Estimated by a model fitted to DFT

We ran estimated r2SCAN+rVV10 on Ag (100) (Fm-3m) with a VIr3 (111) (Pm-3m) overlayer and found that its work of separation is 3 J/m².

When PtSi (100) (Pnma) with a LaPb3 (100) (Pm-3m) overlayer is calculated with estimated r2SCAN+rVV10, the work of separation is 2.3 J/m².